Estimated by a model fitted to DFT

ML-estimated r²SCAN+rVV10 predicts that WC-type molybdenum phosphide (101̄1)/titanium disilicide (010) [Fddd] has an interfacial work of separation of 3.44 J/m^2.

ML-estimated r²SCAN+rVV10 gives CuAu (101) on lithium oxide (111) (remark: this method failed a lab check: a work of adhesion's change between two substrates) an interfacial work of separation of 0.68 J/m^2.